According to ML-r²SCAN with HSE06 band edges, a Cr atom occupying a Sb lattice site in Dy₄GaSbS₉ (Aea2) (in the growth that favours it most) (remark: further charges may be stable) has a formation energy (charge +1, Fermi level at VBM) of 0.54 eV.
According to ML-r2SCAN, SrCuO2Cl (Cmcm) has an energy difference between the first and second conduction bands of 0.08 eV.
According to ML-r2SCAN, MgB5Se7F3 (Cmc21) has a dimensionless Fröhlich hole–phonon coupling constant of 0.98.
At the ML-r²SCAN+U level, Rb₄SrFeOs₂O₁₂ (C2/m) shows a magnetic polarization J of 0.134 T.
According to ML-r²SCAN+rVV10, Pd₂Se (P4/nmm) has an Im ε_inter at ħω = 2 eV of 14.7.
According to ML-r²SCAN with HSE06 band edges, a B atom occupying an As lattice site in Ti₂Ir₂BiAs (Pm) (remark: further charges may be stable) has a (0/-) charge transition level below the CBM of 0.98 eV.
According to ML-r2SCAN, Ca2AmAl3Cu2O12 (I4/mmm) has an energy offset of the next same-spin conduction band of 0.02 eV.
According to ML-HSE06, Cu in an interstitial position in Ta₂Pd₃Se₈ (Pbam) (remark: further charges may be stable) has a (0/-) charge transition level below the CBM of 0.01 eV.
At the ML-r2SCAN level, BaCdMgF7 (Ibca) shows an elastic constant C13 of 48 GPa.
According to ML-r²SCAN shifted to the HSE06 gap, Rb₂Mo₄O₁₃ (P2₁/c) has a birefringence Δn at long wavelengths of 0.069.
At the ML-r²SCAN+rVV10 level, Si₃N₄ (10-10) (P6₃/m) covered by GaN (10-10) (P6₃mc), lattice match 2 shows an interfacial dipole of -1.29 eV.
At the ML-r2SCAN level, Y₂Zn₂Al (Cmmm) shows a Young modulus of 97 GPa.